Machine-learning estimates, not calculations

* zinc-blende BAs, W on B's site next to interstitial Fe: ML-HSE06 binding energy (positive if they attract) (W_B(+1) + Fe_i(+1) → W_B–Fe_i(+2)) 0.19 eV
* 4H-SiC, Au on the Si site paired with substitutional Sc on the Si sublattice: ML-predicted HSE06 energy lowering upon pairing, Au_Si(0) + Sc_Si(0) → Au_Si–Sc_Si(0) 0.5 eV
* wurtzite AlN, complex of boron replacing an aluminum atom and an extra, interstitial iron atom: surrogate HSE06 reaction energy gain for B_Al(0) + Fe_i(+1) → B_Al–Fe_i(+1) 0.82 eV
* rock-salt MgO, complex of substitutional Lu on the Mg sublattice and a H atom at an interstitial site: ML-HSE06 binding energy, neutral complex from neutral partners 3.38 eV
* β-Si3N4, O occupying one N site and substitutional Sc on the Si site on neighbouring sites: ML-HSE06 binding energy for E_F pinned at the conduction band's bottom -1 eV
* β-Ga2O3 [C2/m], Si substituting for O with substitutional La on the Ga site as its nearest neighbour: estimated HSE06 binding energy for La_Ga(0) + Si_O(+4) → La_Ga–Si_O(+4) 0.4 eV
* crystalline InGaZnO4, with Ga and Zn ordered in rows, Sn substituting for Ga with the Si_In substitutional defect as its nearest neighbour: estimated HSE06 association energy for Si_In(+1) + Sn_Ga(+1) → Si_In–Sn_Ga(+2) -0.22 eV
* monoclinic HfO2, Al on the Hf sublattice and a single P atom replacing O on neighbouring sites: ML-HSE06 binding energy for all-neutral constituents 3.36 eV